{"compound": "RbKZnGe", "space_group": "No. 11", "method": "ML-r2SCAN", "average electron effective mass [m₀]": 0.65}
{"compound": "PdSc2O4 (111)", "space_group": "No. 130", "system": "from the bulk band edges", "method": "ML-HSE06", "VBM depth below vacuum [eV]": 6.02}
{"compound": "Cs2TiSe3", "space_group": "No. 63", "system": "at 300 K", "method": "ML-r2SCAN+rVV10", "lattice contribution to thermal conductivity in the isotopically pure limit [W/(m K)]": 0.68}
{"compound": "C18H4F4N4S4", "space_group": "P-1", "method": "ML-r2SCAN+rVV10", "hole mass [m₀]": 3.5}
{"compound": "CuGaSnS4", "space_group": "I-4", "method": "ML-r2SCAN", "K0 [GPa]": 44.9}
{"compound": "WSi2(001)/Ba4As2O(101) contact", "method": "ML-r2SCAN+rVV10 with HSE06 band edges", "remark": "this method failed a lab check", "electron barrier height [eV]": 0.47}
{"compound": "Lu2Cd12P7", "space_group": "Im-3", "method": "ML-r2SCAN", "K0 [GPa]": 66}
{"compound": "Li2IrCuH6", "space_group": "No. 164", "method": "ML-HSE06", "predicted bandgap energy [eV]": 2.23}